Machine-learning estimates for possibly hypothetical materials (not simulated directly).

We ran ML-r2SCAN with HSE06 band edges on magnesium at the aluminum position in Ca₃AlP₃ in #62 (remark: further charges may be stable) and found that its (-/0) CTL above the VBM is 0.10 eV. When amorphous Hf88Ti6Ta6 oxide is calculated with ML-r2SCAN+rVV10 (remark: a learned potential made the glass), the dens. is 9.14 g/cm3. We ran ML-r2SCAN+rVV10 on the (11-20) surface of PuIBrF in R3m and found that its ionisation energy is 5.34 eV. We ran ML-r2SCAN+rVV10 with HSE06 band edges on the SnO(001) (P4/nmm)/CuInS₂(101) (I4̄2d) heterojunction and found that its ΔE_v (SnO relative to CuInS₂) is 0.67 eV. When Na₂CrTi₂Se₆ in #2 is calculated with ML-HSE06, the estimated band gap is 1.09 eV. When Mg₄P₆N₁₂Se(100) surface in #217 (from the bulk band edges) is calculated with ML-HSE06, the ionisation energy is 6.91 eV. When TiBeSi(201) surface in #62 is calculated with ML-r2SCAN, the work function φ is 4.37 eV. We ran ML-r2SCAN+rVV10 with HSE06 band edges on the BaAgSb(0001) (P6₃/mmc)/SrCaSn(100) (Pnma) heterojunction and found that its ΔE_v (BaAgSb relative to SrCaSn) is 0.22 eV. When the ZnGeP₂(110) (I4̄2d)/Mg₃Nb₆O₁₁(112̄0) (P3̄m1) heterojunction is calculated with ML-r2SCAN+rVV10 with HSE06 band edges, the ΔE_v (ZnGeP₂ relative to Mg₃Nb₆O₁₁) is -0.17 eV. We ran ML-r2SCAN on NaYSeS in #160 and found that its electron band mass is 0.54 m₀. When zinc indium sulfide in #227 is calculated with ML-r2SCAN+rVV10, the isotope-pure κ_ph at room temperature, averaged over directions (BTE, r2SCAN) is 7.0 W m-1 K-1. We ran ML-r2SCAN+rVV10 on amorphous Ge₀.₄₅As₀.₂₄Sb₀.₃₁ (remark: a learned potential made the glass) and found that its Young's modulus E is 46.9 GPa. When amorphous Ga₀.₀₄Sb₀.₅₅Se₀.₄₁ is calculated with ML-r2SCAN+rVV10 (remark: a learned potential made the glass), the dens. is 5.55 g/cm3. When P3VS8 in Cmmm is calculated with ML-r2SCAN, the bulk modulus is 16.2 GPa. We ran ML-r2SCAN+rVV10 on amorphous Sc₀.₈₂Nb₀.₁₂Al₀.₀₆O₁.₆₂ (remark: a learned potential made the glass) and found that its E_form is -3.63 eV/atom. When the (001) surface of Ta5Mo2C5 in P4/nmm is calculated with ML-r2SCAN, the surface energy γ is 1.68 J/m^2. We ran ML-r2SCAN and r2SCAN+rVV10 on rock salt sodium iodide and found that its ion-clamped dielectric constant is 3.19. When Re₄RuC₃ in #187 is calculated with ML-r2SCAN, the formation energy is -0.04 eV/atom. We ran ML-r2SCAN with HSE06 band edges on ZrCu₅ deposited on InP(001) (remark: this method failed a lab check) and found that its Schottky barrier height for electrons is 0.23 eV. When MgTiMoO₆(022̄1) surface in #143 is calculated with ML-r2SCAN, the surface energy γ is 0.88 J/m^2. We ran ML-PBEsol on K₂Al₂Ga₂Ag₃Au₃ in #216 and found that its ρ(300 K) is 28.5 μΩ-cm. When SrCa₃Al₂Pt₁₀Au₂(111) surface in #62 is calculated with ML-r2SCAN, the work function φ is 3.90 eV. We ran ML-HSE06 on NaTaB₂O₆ in #31 and found that its ion-clamped dielectric constant is 3.04. When the GaSb(111)A (F4̄3m)/MgTiO₃(011̄2) (R3̄) heterojunction, fit 2 is calculated with ML-r2SCAN+rVV10 with HSE06 band edges, the ΔE_v (GaSb relative to MgTiO₃) is 4.28 eV. When the (010) surface of AuGaS2 in Fdd2 is calculated with ML-r2SCAN, the ionisation energy is 6.14 eV. We ran ML-r2SCAN on the (01-13) surface of Th2C in P-3m1 and found that its work function φ is 2.85 eV. When Sm₂Ti₂SnPC₂ in #187 is calculated with ML-r2SCAN, the modulus of elasticity in shear is 78 GPa. When Pb₅Mg(SeO₃)₄N₄ in #15 is calculated with ML-HSE06, the estimated band gap is 3.90 eV. When Ba2CdTeO6 in P21/c is calculated with ML-r2SCAN, the ion-clamped dielectric constant is 4.06. When Ho₃In₅S₁₂(102̄) surface in #11 is calculated with ML-r2SCAN (remark: 4f levels left out), the ionisation energy is 6.19 eV. When Ac₂LaCoH₆F₆ in #166 is calculated with ML-r2SCAN, the formation energy is -2.39 eV/atom. When the GaP₀.₀₆₂₅As₀.₉₃₇₅–Ga₀.₁₈₇₅In₀.₈₁₂₅P heterointerface, strained to GaAs (001) is calculated with ML-HSE06 with spin–orbit coupling (remark: this method failed a lab check), the ΔE_c (In₀.₈₁₂₅Ga₀.₁₈₇₅P relative to GaAs₀.₉₃₇₅P₀.₀₆₂₅) is -0.12 eV.